Surrogate-model predictions

When a manganese–beryllium defect pair (Mnᵢ–Be_Hf) in monoclinic hafnium(IV) oxide (P2₁/c, no. 14) is calculated with surrogate HSE06 hybrid DFT, the E_b (Be_Hf²⁻ + Mnᵢ¹⁺ → (Be_Hf–Mnᵢ)¹⁻, > 0 is attractive) is 2.15 eV.